Machine-learning estimates for real and hypothetical materials (not calculations):

When the (20-1) surface of Y8Ag2Ga in C2/m is calculated with ML-r2SCAN, the work function Φ is 3.20 eV.
We ran ML-r2SCAN on a (321)-oriented surface of TbV₂Ga₄ in I4/mmm, no. 139 and found that its work function Φ is 3.98 eV.